Q: What does ML-r²SCAN give for MgCo2Te4 [I-4]?
A: The estimated band gap is 0.1 eV.

Q: What does ML-r2SCAN+rVV10 give for K3SbTe2O2 [Cmc21, #36]?
A: The estimated band gap is 1.7 eV.

Q: What does ML-r²SCAN give for BaSr5Zn12Ir2Pd [Cmmm]?
A: The estimated band gap is 0.0 eV.

Q: What does ML-r2SCAN+rVV10 give for K3Sc4Ga2Sb2Te13 [Cmmm, #65]?
A: The estimated band gap is 0.0 eV.

Task: estimate the ML-r2SCAN+rVV10 result for Rb3SiBr6Cl7 [R-3m, #166].
Answer: estimated band gap 2.0 eV

Task: estimate the ML-r2SCAN+rVV10 result for La5Te2As15Se6 [C2/c, #15].
Answer: estimated band gap 0.7 eV

Task: estimate the ML-r2SCAN+rVV10 result for Tl3Mn2CrTe6 [C2/m, #12].
Answer: estimated band gap 0.0 eV

Task: estimate the ML-r²SCAN result for Au2ZrGa [Fm-3m, #225].
Answer: estimated band gap 0.0 eV